Estimates from a network trained on simulations

ML-r2SCAN meta-GGA run on monoclinic Ba5SbAsRh in C2 finished: mean linear CTE at room temperature = 15.6 ppm/K
an ML model of the study of a defect (r2SCAN, against HSE06's band edges) run on orthorhombic Al2YLuO6 in Pmn2_1, Cu_i (remark: further charges may be stable) finished: ΔHf of the defect at EF = E_VBM + Eg/2 in its most favorable growth limit = 6.24 eV
ML-r2SCAN+rVV10 run on tetragonal TiZr2O6 in P4_2/mnm finished: estimated VBM–CBM gap = 3.04 eV
ML-r2SCAN meta-GGA run on trigonal Fe2Ga2MgB2 in P-31m finished: estimated VBM–CBM gap = 0.00 eV
ML-r2SCAN meta-GGA run on Ti6Si2NiMo2O23 in C2/c finished: heat of formation = -2.82 eV/atom
ML-r2SCAN+rVV10 run on trigonal ZrS2(0001)/orthorhombic SrV2O6(001) interface, fit 2 (remark: this method failed a lab check) finished: work of separation per unit area = 0.30 J m-2
ML-r2SCAN meta-GGA run on orthorhombic Au2NbV3 in Cmcm, neutral Va_Au, gold chemical potential at its upper limit finished: formation energy = 1.97 eV
ML-r2SCAN+rVV10 run on tetragonal SnCoGd (001) surface in P4/nmm finished: surface energy per unit area = 0.83 J m-2